Estimated by a model fitted to DFT

At the ML-estimated r2SCAN+rVV10 level, I41md NbAs(001) on R-3c Ni3C(10-14) shows a work of separation of 4.85 J/m².
According to ML-estimated r2SCAN+rVV10, P4/mmm TaRu(110) grown on P6$_3$/mmc C(0001) has a work of separation of 1.02 J/m².
At the ML-estimated r2SCAN+rVV10 level, Pm-3m Cu$_3$Au(100) grown on I4/mcm Ni$_2$B(101) shows a work of separation of 3.79 J/m².
According to ML-estimated r2SCAN+rVV10, Ibam SiSe$_2$(010) grown on F-43m AlSb(110) has a work of separation of 0.21 J/m².
According to ML-estimated r2SCAN+rVV10, P213 RuSi(100) on P63mc GaN(10-10) has a work of separation of 2.11 J/m².
At the ML-estimated r2SCAN+rVV10 level, P2$_1$/m TiS$_3$(001) grown on Pnma NdScO$_3$(001) shows a work of separation of 0.68 J/m².
At the ML-estimated r2SCAN+rVV10 level, P-6m2 TaN(11-20) grown on Pm-3n V$_3$Ge(111) shows a work of separation of 4.39 J/m².
At the ML-estimated r2SCAN+rVV10 level, Pm-3m NbRh$_3$(100) grown on I4/mmm Ba$_2$ZrS$_4$(001) (remark: this method failed a lab check: work of separation) shows a work of separation of 1.73 J/m².
At the ML-estimated r2SCAN+rVV10 level, Fm-3m Au(100) on Fm-3m Li2Se(110) (remark: this method failed a lab check: work of separation) shows a work of separation of 1 J/m².
According to ML-estimated r2SCAN+rVV10, P42/mnm IrO2(100) on Fd-3m LiGa(111) has a work of separation of 2.65 J/m².
At the ML-estimated r2SCAN+rVV10 level, R32 Ni3S2(21-31) on Im-3m Na(110) shows a work of separation of 1.47 J/m².
At the ML-estimated r2SCAN+rVV10 level, P42/mnm IrO2(100) on C2/m BaBiO3(010) (remark: this method failed a lab check: work of separation) shows a work of separation of 2.18 J/m².
At the ML-estimated r2SCAN+rVV10 level, Pm-3m LaSn3(111) on Imma Ca3GeO(011) (remark: this method failed a lab check: work of separation) shows a work of separation of 1.75 J/m².
At the ML-estimated r2SCAN+rVV10 level, P6$_3$/mmc Ti(0001) grown on Pm-3m TiRu(100) shows a work of separation of 5.9 J/m².
According to ML-estimated r2SCAN+rVV10, Pnma CaSnO3(010) on P-4m2 CdZnTe2(001) [zincblende (100)] has a work of separation of 0.86 J/m².
According to ML-estimated r2SCAN+rVV10, Pm-3m YPt$_3$(100) grown on P-62m TaN(11-20) has a work of separation of 2.67 J/m².